Formula & Space group & System & Theory & Remark & Result \\
\hline
cubic ZnGa2O4 (100)/cubic Si (100) stack & - & - & ML-r2SCAN+rVV10 with HSE06 band edges & - & valence band offset of ZnGa2O4 with respect to Si -3.43 eV \\
Y8FeNi7Ag8 & No. 146 & (01-15) slab & ML-r²SCAN & - & E_surf 1.24 J m⁻² \\
Dy3Al6Ni2Au4 & No. 129 & - & ML-r²SCAN & - & unscreened plasma frequency 4.56 eV \\
amorphous Sb30Si23Te47 & - & - & ML-r2SCAN+rVV10 & a learned potential made the glass & formation energy per atom (E_form) 0.06 eV/atom \\
a-Te-Zr-Bi-Hf-O (cation ratio Te:Zr:Bi:Hf = 54:23:16:7) & - & - & ML-r²SCAN & a learned potential made the glass & total dielectric constant (electronic + ionic) 19.6 \\
Fm-3m CdF2(111) on C2/m As2Te3(001) & - & - & ML-r2SCAN+rVV10 with HSE06 band edges & - & valence band offset of CdF2 with respect to As2Te3 -4.32 eV \\
ML WSi2N4/NiSi2 (111) & - & - & ML-r2SCAN+rVV10 & - & work of adhesion W_adh for rigid separation 0.32 J m⁻² \\
P42/mnm IrO2(110) on Fm-3m RbBr(100) & - & - & ML-r2SCAN+rVV10 with HSE06 band edges & this method failed a lab check & n-type Schottky barrier 2.44 eV \\
tetragonal Nb5Si3 (110)/rhombohedral KLaS2 (10-14) & - & - & ML-r2SCAN+rVV10 with HSE06 band edges & this method failed a lab check & n-type Schottky barrier 0.47 eV \\
amorphous Co78B15Zr4Ge3 & - & - & ML-r²SCAN & a learned potential made the glass; the modulus is about 15% above a fully relaxed glass's & elastic modulus (E) 163 GPa \\
Hf9Tc2N4 & No. 165 & (0001) slab & ML-r²SCAN & - & workfunction 4.26 eV \\
Ru (0001) coating on Mo2C (101) & - & - & ML-r2SCAN+rVV10 & this method failed a lab check & reversible work per unit area to separate the interface into two free surfaces 4.55 J m⁻² \\
hexagonal NiAs (10-10)/tetragonal AlGaAs2 (100) [zincblende (110)] & - & - & ML-r2SCAN+rVV10 with HSE06 band edges & this method failed a lab check & n-type Schottky barrier 1.01 eV \\
Nb2W2O11 & C2/m & Nb vacancy, in the growth that favours it most & ML-r2SCAN with HSE06 band edges & further charges may be stable & defect formation enthalpy with the Fermi energy at midgap 5.74 eV \\
strontium aluminate (SrAl2O4) & No. 4 & Si substitutional on Al & ML-HSE06 & further charges may be stable & (0/+) level relative to the valence band maximum 5.87 eV \\
GdSi on top of AlGaSb2 (001) & - & - & ML-r²SCAN & - & specific interfacial energy 0.11 J m⁻² \\